Estimated by a model fitted to DFT

Im$\bar{3}$m Mo(100)/P6/mmm LaGa$_2$(0001) interface by surrogate r2SCAN+rVV10 → work of separation per unit area 3.73 J m⁻²
Fm-3m Na2O(111) on R-3m Ba2NF(01-12) by surrogate r2SCAN+rVV10 → work of separation per unit area 0.76 J m⁻²
P6$_3$/mmc Mg(0001)/R$\bar{3}$c PrAlO$_3$(01$\bar{1}$2) interface by surrogate r2SCAN+rVV10 (remark: this method failed a lab check: work of separation) → work of separation per unit area 0.99 J m⁻²
R$\bar{3}$m NaInSe$_2$(01$\bar{1}$2)/P2$_1$3 FeSi(110) interface by surrogate r2SCAN+rVV10 → work of separation per unit area 1.06 J m⁻²
C2/m Pt$_3$Si(11$\bar{1}$)/P2$_1$/c MoO$_2$(100) interface by surrogate r2SCAN+rVV10 → work of separation per unit area 2.3 J m⁻²
P4132 Ta3Al2C(100) on Immm CsO(011) by surrogate r2SCAN+rVV10 (remark: this method failed a lab check: work of separation) → work of separation per unit area 0.96 J m⁻²
Pm$\bar{3}$m FeNi$_3$(111)/Pm$\bar{3}$m YbHg(111) interface by surrogate r2SCAN+rVV10 → work of separation per unit area 2.6 J m⁻²
Pmmn Cu$_3$Al(001)/P6$_3$mc CuI(10$\bar{1}$0) interface by surrogate r2SCAN+rVV10 (remark: this method failed a lab check: work of separation) → work of separation per unit area 1.1 J m⁻²
I4/mcm CuAl$_2$(101)/Fm$\bar{3}$m Pd(111) interface by surrogate r2SCAN+rVV10 → work of separation per unit area 4.3 J m⁻²
Ir(001) in contact with BaWO$_4$(101) by surrogate r2SCAN+rVV10 (remark: this method failed a lab check: a work of adhesion's change between two substrates) → interface separation energy 0.81 J m⁻²
Pnnm Pd$_2$B(010)/F$\bar{4}$3m ZnSe(110) interface by surrogate r2SCAN+rVV10 (remark: this method failed a lab check: work of separation) → work of separation per unit area 1.02 J m⁻²
I4/mmm Ba$_3$In$_2$O$_6$(001)/Pnma AlO$_2$H(100) interface by surrogate r2SCAN+rVV10 → work of separation per unit area 0.82 J m⁻²
P$\bar{3}$m1 Sc$_2$C(0001)/P6/mmm LaCu$_2$(0001) interface by surrogate r2SCAN+rVV10 → work of separation per unit area 2.99 J m⁻²
Fm$\bar{3}$m LaN(100)/P$\bar{4}$3m Cu$_3$NbS$_4$(110) interface by surrogate r2SCAN+rVV10 → work of separation per unit area 1.03 J m⁻²
La(111) in contact with NaTaO$_3$(010) by surrogate r2SCAN+rVV10 (remark: this method failed a lab check: a work of adhesion's change between two substrates) → interface separation energy 1.15 J m⁻²
Pnnm InS(100)/Fm$\bar{3}$m LiI(100) interface by surrogate r2SCAN+rVV10 → work of separation per unit area 0.17 J m⁻²